A fitted model's guesses for known or invented materials (not calculations)

compound & functional & remark & electron barrier [eV] \\
\hline
Sn(101)/WSSe monolayer (S side down) junction & ML-r2SCAN+rVV10 with HSE06 band edges & this method failed a lab check & 0.53 \\
ZrSiS/GaSe monolayer junction & ML-r2SCAN+rVV10 with HSE06 band edges & this method failed a lab check & 1.49 \\
monolayer α-In2Se3 (octahedral In down) on CoSi2(111) & ML-r2SCAN+rVV10 with HSE06 band edges & this method failed a lab check & -0.38 \\
monolayer ZrS2 on As(0001) & ML-r2SCAN+rVV10 with HSE06 band edges & this method failed a lab check & 0.26 \\
IrO$_2$(110)/PtS$_2$ monolayer junction & ML-r2SCAN+rVV10 with HSE06 band edges & this method failed a lab check & 1.45 \\
TiN(100)/SnSe$_2$ monolayer junction & ML-r2SCAN+rVV10 with HSE06 band edges & this method failed a lab check & 0.01 \\
monolayer SnSe2 on HfN(100) & ML-r2SCAN+rVV10 with HSE06 band edges & this method failed a lab check & 0.00 \\
Re(0001)/PbI$_2$ monolayer junction & ML-r2SCAN+rVV10 with HSE06 band edges & this method failed a lab check & -0.09 \\
monolayer MoSe2 on Ca2N & ML-r2SCAN+rVV10 with HSE06 band edges & this method failed a lab check & 0.53 \\
VN(100)/WSSe monolayer (S side down) junction & ML-r2SCAN+rVV10 with HSE06 band edges & this method failed a lab check & 0.24 \\
Cu$_3$Au(111)/HfSe$_2$ monolayer junction & ML-r2SCAN+rVV10 with HSE06 band edges & this method failed a lab check & 0.19 \\
monolayer PtTe2 on ZrSiSe & ML-r2SCAN+rVV10 with HSE06 band edges & this method failed a lab check & 0.92 \\
TaSe$_2$/GaS monolayer junction & ML-r2SCAN+rVV10 with HSE06 band edges & this method failed a lab check & 1.95 \\
Ir(100)/MoSe$_2$ monolayer junction & ML-r2SCAN+rVV10 with HSE06 band edges & this method failed a lab check & 0.93 \\
VSe$_2$/MoSSe monolayer (S side down) junction & ML-r2SCAN+rVV10 with HSE06 band edges & this method failed a lab check & 0.77 \\
RhTe$_2$/ZrSe$_2$ monolayer junction & ML-r2SCAN+rVV10 with HSE06 band edges & this method failed a lab check & 0.27 \\
monolayer SnS on TaC(100) & ML-r2SCAN+rVV10 with HSE06 band edges & this method failed a lab check & 0.54 \\
monolayer WS2 on Ni(111) & ML-r2SCAN+rVV10 with HSE06 band edges & this method failed a lab check & 0.82 \\
Ag(110)/PdS$_2$ monolayer junction & ML-r2SCAN+rVV10 with HSE06 band edges & this method failed a lab check & 0.44 \\
1T-TaS$_2$/WSe$_2$ monolayer junction & ML-r2SCAN+rVV10 with HSE06 band edges & this method failed a lab check & 1.54 \\
Ru(10-10)/WSi$_2$N$_4$ monolayer junction & ML-r2SCAN+rVV10 with HSE06 band edges & this method failed a lab check & 0.64 \\
VTe$_2$/WSi$_2$N$_4$ monolayer junction & ML-r2SCAN+rVV10 with HSE06 band edges & this method failed a lab check & 1.78 \\
W(100)/GaTe monolayer junction & ML-r2SCAN+rVV10 with HSE06 band edges & this method failed a lab check & 1.20 \\
RuO$_2$(110)/GeS monolayer junction & ML-r2SCAN+rVV10 with HSE06 band edges & this method failed a lab check & 1.50 \\